Estimates for ideal, clean interfaces

With ML-predicted r2SCAN+rVV10, we obtain for P-6m2 WC(10-10) on Pnnm NiSb2(101) an ideal work of separation (W_sep) of 2.23 J/m^2.